Surrogate-model predictions

1. 4H-SiC (P63mc), Nb on Si's site next to P on Si's site: ML-predicted HSE06 (remark: shallow levels aren't counted) +1/0 level below the conduction band minimum 1.07 eV